{"formula": "amorphous Si0.7Zr0.3O1.45N0.36/gallium arsenide stack", "xc": "ML-r²SCAN with hybrid band edges", "remark": "a learned potential made the glass; this method failed a lab check", "electron barrier [eV]": 2.47}
{"formula": "HfZn2Al3", "sg": "Cmmm, no. 65", "xc": "ML-r2SCAN", "resistivity at 300 K [μΩ cm]": 11.6}